# Machine-learning estimates

Compound	Symmetry	Case	Functional	IP [eV]
orthorhombic barium calcium oxide (Ba2CaO3)	Fddd	(010) face	ML-r²SCAN+rVV10	3.35
tetragonal osmium gallium antimonide (Os3Ga2Sb3)	P-4n2	(001) face	ML-r2SCAN	4.71
monoclinic Al8 As9 Fe1 O36	C2	(110) face	ML-r²SCAN+U	7.86
rhombohedral Al2 N2 O7 Sr1	R32	(10-14) face	ML-r²SCAN+rVV10	6.11
orthorhombic cesium indium oxide (CsIn3O5)	Pnma	(101) face	ML-r2SCAN	4.48
Cd2MgGeTe4	I-42m	(001) surface	ML-r2SCAN	5.08
Al3AsS3	P63mc	(11-20) surface	ML-r²SCAN+rVV10	6.13
tetragonal barium indium oxide (Ba3In2O6)	I4/mmm	(001) face	ML-r²SCAN+rVV10	4.32
RbAcSeS	R3m	(01-12) surface	ML-r²SCAN+rVV10	4.55
ScInS3	Cmc21	(110) surface	ML-r2SCAN	6.52
tetragonal C37 Si35	P-4m2	(112) face	ML-r2SCAN	5.46
monoclinic BaC2S2O6F6 (barium trifluoromethanesulfonate)	C2/c	(11-1) face	ML-r²SCAN+rVV10	8.25